a-MgO-GeO2-ZrO2-PbO (19 mol% GeO2, 8 mol% ZrO2 and 5 mol% PbO, balance MgO) / ML-r2SCAN+rVV10 (remark: a learned potential made the glass) / formation energy -2.67 eV/atom
orthorhombic Mn4Te3Se (Cmm2) / ML-r2SCAN+rVV10 / mean electron mass 2.07 electron masses
monoclinic K2Cr2SnO6 (C2/m), neutral oxygen vacancy, O-rich conditions / ML-r2SCAN+U / defect formation energy 5.02 eV
monoclinic Zn2Hf2AsP3 (C2), hafnium vacancy, in the growth regime where the defect forms most readily / ML-r2SCAN with HSE06 band edges (remark: further charges may be stable) / formation energy with Fermi level in mid gap 2.85 eV
Ce3Sb21Se28S4F8 (P-1) / ML-r2SCAN / energy of formation -0.88 eV per atom
W2AuAl8 (P4/mmm) / ML-r2SCAN / plasma frequency 3.87 eV
hexagonal Ca (P6_3/mmc), isolated S impurity / ML-r2SCAN / heat of solution from its element -2.81 eV
(101)-oriented monoclinic Ag2MgHfSe2S2 surface (Pc) / ML-r2SCAN+rVV10 / surface energy 0.53 J/m²
a-Sn0.48Ga0.26In0.26O1.74 / ML-r2SCAN (remark: a learned potential made the glass) / static dielectric constant 14.4
ZnS0.125Te0.875/Hg0.0625Zn0.875Cd0.0625Se0.4375Te0.5625 on InP(001) / ML-HSE06 + spin-orbit coupling (remark: this method failed a lab check) / electron barrier from the first layer into the second -0.47 eV
Yb3Ir3Ga8 (Immm), (010) surface / an ML model of the study of adsorption in HSE06+D4 (starting from r2SCAN's structures) / adsorption energy of O by HSE06+D4 -1.21 eV
amorphous Te64Si36 oxide / ML-r2SCAN (remark: a learned potential made the glass) / static dielectric constant 13.3
In0.375Ga0.625As0.6875Sb0.3125/Hg0.4375Zn0.5625S0.125Te0.875 heterojunction, strained to In0.4375Ga0.5625Sb (001) / ML-HSE06 + spin-orbit coupling (remark: this method failed a lab check) / hole barrier from the first layer into the second 0.34 eV
film of Bi2Te3(0001) on CaSnF6(11-20), fit 2 / ML-r2SCAN+rVV10 with HSE06 band edges / valence offset (film less substrate) 5.95 eV
triclinic C16H22N2O5 (P1) / ML-r2SCAN+rVV10 / mean electron mass 9.0 electron masses
orthorhombic Al2W3N6 (Cmcm) / ML-r2SCAN / energy of formation -0.89 eV per atom